Within ML-r²SCAN, ThGa2 (P63/mmc) is found to have a bulk resistivity at room temperature of 48 μΩ·cm. a-(SiO2)0.72(MgO)0.28 was studied in ML-r2SCAN with HSE06's shift (remark: a learned potential made the glass; this method failed a lab check), where its predicted Tauc gap equals 6.37 eV.